Estimates, from a fitted model

# ML-estimated elastic stiffness constant C44 [GPa]; ML-estimated formation enthalpy [eV atom⁻¹]
CrTb 22.1 0.06
RuS₈W₂ 16.4 -0.49
Cl₂CsEuI 7.7 -2.34
TiC0.8645O0.0455 179 -1.04
CeTa₂ 22.5 -0.03
Fe₃.₃Sn₀.₉₅Pb₀.₀₅ 55 0.00
MnMo₁₆V₆ 87 -0.07
B₂GeTa₅ 174 -0.62
AlCo₂Sb 92 -0.32
AlPSe4 19.3 -0.53
Si3N3.96C0.04 115 -1.21
Kr₀.₉Ca₀.₁ 3.51 -0.77
Cr₂O₈Ti 27.8 -2.03
NNa₄O₉Rh₃ 33.6 -1.29
AuSi 41.2 -0.05
Bi₂O₁₀SnV₂ 40.5 -1.94